Estimates for ideal, clean interfaces

Formula	Method	Remark	Work of separation (WoS) [J/m2]
P63/mmc rhenium(0001)/P4/mbm rubidium tetrafluoroaluminate (001) stack	ML-estimated r2SCAN+rVV10	this method failed a lab check: work of separation	0.2